P21/c La2Si2O7(011) on P63/mmc MoTe2(0001) / ML-r2SCAN+rVV10 with HSE06 band edges / VBM of La2Si2O7 relative to MoTe2 -0.86 eV
Fm-3m MgO(100) on R-3m KNdTe2(10-14) / ML-r2SCAN+rVV10 with HSE06 band edges (remark: 4f levels left out) / VBM of MgO relative to KNdTe2 -2.33 eV
Ba3Nb2O8(0001) (R-3m) on top of BaTiO3(210) (P4mm) / ML-r2SCAN+rVV10 with HSE06 band edges / VBM of Ba3Nb2O8 relative to BaTiO3 -1.65 eV
NaMgF3(001) (Pnma) on top of CdP2(100) (Pna21) / ML-r2SCAN+rVV10 with HSE06 band edges / VBM of NaMgF3 relative to CdP2 -5.61 eV
Fd-3m Mg2GeO4(110) on Pnma GdAlO3(001) / ML-r2SCAN+rVV10 with HSE06 band edges (remark: 4f levels left out) / VBM of Mg2GeO4 relative to GdAlO3 -0.55 eV
CdS(110) (F-43m) on top of LaTaO4(001) (P21/c) / ML-r2SCAN+rVV10 with HSE06 band edges / VBM of CdS relative to LaTaO4 1.50 eV
I-42d CuBS2(110) on F-43m ScAuSn(110), fit 3 / ML-r2SCAN+rVV10 with HSE06 band edges / VBM of CuBS2 relative to ScAuSn -1.50 eV
Rb2S3(010) (Cmc21) on top of C(111) (Fd-3m) / ML-r2SCAN+rVV10 with HSE06 band edges / VBM of Rb2S3 relative to C 0.55 eV